Rough figures, taken from calculations and perturbed at random

| Formula | Symmetry | Case | Theory | Remark | Result |
|---|---|---|---|---|---|
| sapphire (Al2O3) | - | nearest-neighbour configuration of interstitial Cu and Ca occupying one Al site | approximate HSE06 | - | transition level above valence band (+2/+1) 1.25 eV |
| diamond cubic Si | Fd-3m | nearest-neighbour configuration of the H_i defect and the Ag_Si substitutional defect | approximate HSE06 | at or just beyond a band edge in HSE06 | -1/-2 thermodynamic level (from VBM) 1.47 eV |
| monoclinic HfO2 | - | Ba-on-Hf substitution in the first coordination shell of the Cu_i defect | approximate HSE06 | - | +2/+1 level relative to the VBM 0.89 eV |
| zinc-blende SiGe | F-43m | interstitial H, an ordered alloy | approximate HSE06 | - | E(+1/-1) − E_VBM 0.21 eV |
| 4H-SiC | - | nearest-neighbour pair of the As_Si substitutional defect and one Sc atom in place of a host Si atom | approximate HSE06 | - | ε(+1/0) − E_V 0.14 eV |
| alpha-quartz GeO2 | P3121 | germanium vacancy | approximate HSE06 | v_Ge(-4) may not be converged; v_Ge can rearrange into a lower defect | transition level above valence band (-2/-4) 3.98 eV |
| Si2N2O | Cmc21 | F atom occupying an O site paired with a V_N vacancy | approximate HSE06 | F_O–v_N can rearrange into a lower defect | -1/-2 level relative to the VBM 5.21 eV |
| β-Ga2O3 | - | In occupying one Ga site directly beside the Ga monovacancy | approximate HSE06 | In_Ga–v_Ga can rearrange into a lower defect | ε(-1/-2) referenced to the valence band edge 1.7 eV |
| zinc-blende AlAs | F-43m | first-neighbour pair formed by Te occupying one As site and a single Te atom replacing As | approximate HSE06 | the host may rearrange around Te_As–Te_As(0) | transition level above valence band (+2/0) 2.24 eV |
| α-quartz SiO2 | P3221 | C_O-C_O complex | approximate HSE06 | C_O–C_O(-2) has rearranged away from the named sites | transition level above valence band (-1/-2) 6.85 eV |
| HfZrO4 | Pc | C on O's site next to W on Hf's site, an ordered alloy | approximate HSE06 | some electrons of C_O–W_Hf(-4) may be the host's own; some electrons of C_O–W_Hf(-5) may be the host's own | -4/-5 level, VBM-referenced 5.34 eV |
| wurtzite GaN | - | nearest-neighbour pair of substitutional Li on the Ga site and In occupying one Ga site | approximate HSE06 | - | ε(0/-1) referenced to the valence band edge 0.62 eV |
| InGaZnO4 | P2/m | nearest-neighbor pair of Zn in place of one Ga atom and a N_O substitution, an ordered alloy | approximate HSE06 | the host may rearrange around N_O–Zn_Ga(+2) | ε(+2/-1) referenced to the valence band edge 1.59 eV |
| monoclinic ZrO2 | - | Al on Zr's site next to Ta on Zr's site | approximate HSE06 | the host may rearrange around Al_Zr–Ta_Zr(+2) | position of the +2/+1 level above the VBM 0.22 eV |
| hexagonal La2O3 | P-3m1 | H_i-O_i pair | approximate HSE06 | - | ε(+1/-1) above the valence band maximum 2.07 eV |
| w-AlN | - | substitutional Ti on the Al site in the first coordination shell of C substituting for N | approximate HSE06 | at or just beyond a band edge in HSE06 | transition level above valence band (-1/-2) 5.19 eV |
| hafnon, HfSiO4 | - | nearest-neighbour configuration of a single Al atom replacing Si and La occupying one Hf site | approximate HSE06 | Al_Si–La_Hf can rearrange into a lower defect | (-1/-2) level measured from the valence band maximum 1.39 eV |